Estimates from a network trained on simulations for real and hypothetical materials (not calculations)

ML-DD-RSH-CAM run on strontium thioaluminate in Fddd, Al_S (remark: further charges may be stable) finished: E(0/1-) - E_VBM = 3.87 eV
ML-DFT-HSE06 run on RbBaInP₂ in C2/m, Pᵢ (remark: further charges may be stable) finished: E(0/1-) - E_VBM = 0.82 eV
ML-DD-RSH-CAM run on LiAsF6 in R-3, interstitial H (remark: further charges may be stable) finished: E(0/1-) - E_VBM = 9.34 eV
ML-DFT-HSE06 run on C₁₁H₂₁N₂O₅P in P2₁, Vac_P (remark: further charges may be stable) finished: E(0/1-) - E_VBM = 3.16 eV